Values estimated by a neural network for materials that may not exist (not calculations)

1. I4/mmm In(101) on Pna21 MgGeN2(100): ML-r2SCAN+rVV10 (remark: this method failed a lab check) interface separation energy 1.42 J m-2
2. Mo3B2(110) on Nb4AlC3(0001): ML-r2SCAN+rVV10 (remark: this method failed a lab check) interface separation energy 5.11 J m-2
3. P-3m1 La2O3(0001) on P4/nmm ZrSiSe(001), fit 2: ML-r2SCAN+rVV10 (remark: this method failed a lab check) interface separation energy 0.43 J m-2
4. Mg(10-11) on Rb2PtCl6(110): ML-r2SCAN+rVV10 (remark: this method failed a lab check) interface separation energy 1.36 J m-2
5. MgCl2(0001) on trigonal SiO2(01-11): ML-r2SCAN+rVV10 (remark: this method failed a lab check) interface separation energy 0.20 J m-2
6. hexagonal YSi2(10-11) on CuScS2(11-20): ML-r2SCAN+rVV10 (remark: this method failed a lab check) interface separation energy 0.95 J m-2
7. Nd2O2S(01-11) on GeS(100), lattice match 2: ML-r2SCAN+rVV10 (remark: this method failed a lab check) interface separation energy 0.57 J m-2
8. Ba3As14(010) on ZnWO4(010): ML-r2SCAN+rVV10 (remark: this method failed a lab check) interface separation energy 0.39 J m-2
9. Fm-3m LaMg3(110) on P63mc BeO(10-10): ML-r2SCAN+rVV10 (remark: this method failed a lab check) interface separation energy 0.90 J m-2
10. Fm-3m K2O(111) on P-3m1 PdTe2(0001): ML-r2SCAN+rVV10 (remark: this method failed a lab check) interface separation energy 0.49 J m-2
11. TbZn(110) on CoAsS(010): ML-r2SCAN+rVV10 (remark: this method failed a lab check) interface separation energy 2.44 J m-2
12. CaTiO3(100) on LuPO4(110): ML-r2SCAN+rVV10 (remark: this method failed a lab check) interface separation energy 1.52 J m-2
13. PtTe2(0001) on Zn2PN3(100): ML-r2SCAN+rVV10 (remark: this method failed a lab check) interface separation energy 0.52 J m-2
14. SnS2(0001) on SiO2(101) (P4_12_12): ML-r2SCAN+rVV10 (remark: this method failed a lab check) interface separation energy 0.78 J m-2
15. Bi2SiO5(110) on cubic SrZrO3(100): ML-r2SCAN+rVV10 (remark: this method failed a lab check) interface separation energy 1.59 J m-2
16. TaAs(001) on SrBi2Ta2O9(100): ML-r2SCAN+rVV10 (remark: this method failed a lab check) interface separation energy 3.80 J m-2
17. Ir2Si(010) on CaF2(110): ML-r2SCAN+rVV10 (remark: this method failed a lab check) interface separation energy 0.65 J m-2
18. InGaSb2(001) [zincblende (100)] on InSe(0001) (P6_3/mmc): ML-r2SCAN+rVV10 (remark: this method failed a lab check) interface separation energy 0.24 J m-2
19. BaZrO3(110) on Gd3GaO6(110): ML-r2SCAN+rVV10 (remark: this method failed a lab check) interface separation energy 1.69 J m-2
20. Pnma CaZrO3(100) on C2221 BaNb2O6(010): ML-r2SCAN+rVV10 (remark: this method failed a lab check) interface separation energy 1.57 J m-2
21. NaF(100) on BiI3(0001): ML-r2SCAN+rVV10 (remark: this method failed a lab check) interface separation energy 0.17 J m-2
22. Ag(111) on MgTe2O5(010): ML-r2SCAN+rVV10 (remark: this method failed a lab check) interface separation energy 0.54 J m-2
23. ZrAl3(001) on cubic C(100): ML-r2SCAN+rVV10 (remark: this method failed a lab check) interface separation energy 4.55 J m-2
24. P-3m1 Nd2O2Se(01-11) on F-43m ZnTe(100): ML-r2SCAN+rVV10 (remark: this method failed a lab check) interface separation energy 0.63 J m-2